According to ML-r2SCAN meta-GGA, HfGdFe4Ga2 in No. 166 has a formation energy per atom of -0.1 eV per atom.